Machine-learning estimates, not calculations

According to ML-estimated HSE06, a complex of I replacing an As atom and a V_As vacancy in zinc-blende GaAs has a E_B (neutral) of 1.66 eV.
At the estimated HSE06 level, C on Ga's site next to Zr on Ga's site in zinc-blende GaSb shows a binding energy (positive if they attract) (Fermi level at the valence band's top) of -0.04 eV.
According to surrogate HSE06, Ca on the Ga sublattice with Mg on the Ga sublattice as its nearest neighbour in crystalline InGaZnO4, with Ga and Zn ordered in rows has a binding energy (positive if they attract) (Ca_Ga(0) + Mg_Ga(-1) → Ca_Ga–Mg_Ga(-1)) of 0.19 eV.
At the estimated HSE06 level, substitutional N on the Si sublattice paired with a Na_i interstitial in diamond cubic Si in Fd-3m shows an association energy for N_Si(-1) + Na_i(+1) → N_Si–Na_i(0) of 1.16 eV.
At the ML-r2SCAN level, La_B with a neighbouring V_B carrying total charge -3 in cubic BN shows a migration energy of 3.98 eV.
According to ML-estimated HSE06, a single Hf atom replacing Sn in the first coordination shell of substitutional Zn on the Sn site in rutile SnO2 (remark: shallow levels aren't counted) has a depth of the +1/0 level below the CBM of 2.45 eV.
According to estimated HSE06, a nearest-neighbor pair of substitutional iron on the aluminum sublattice and calcium on the lanthanum site in rhombohedral LaAlO3 in R-3c has a Fermi-level-dependent binding energy at the valence band's top of 0.19 eV.
According to estimated HSE06, one Mg atom in place of a host Si atom adjacent to substitutional Sc on the Si site in β-Si3N4 (remark: shallow levels aren't counted) has a -1/-2 level relative to the VBM of 1.36 eV.
At the ML-HSE06 level, a complex of interstitial iron and a Li_i interstitial in zinc-blende InP in F-43m shows an energy gain upon Fe_i(0) + Li_i(+1) → Fe_i–Li_i(+1) of 0.17 eV.
At the ML-estimated HSE06 level, S at an O site next to Sc at an Al site in α-Al2O3 in R-3c shows an energy released by the reaction S_O(0) + Sc_Al(-2) → S_O–Sc_Al(-2) of 0.76 eV.
According to estimated HSE06, Te substituting for Ge next to C substituting for Ge in diamond-cubic Ge in Fd-3m has a complex binding energy, C_Ge(0) + Te_Ge(+2) → C_Ge–Te_Ge(+2) of -0.21 eV.
According to estimated HSE06, Sn atom at an interstitial site [0] in Sc2O3 (bixbyite) has a long-range migration barrier of 1.26 eV.